Values estimated by a neural network for real and hypothetical materials (not simulated directly):

When Y2Ru3Al (P63/mmc) is calculated with ML-DFT-r2SCAN, the bulk resistivity at room temperature is 54 μΩ-cm.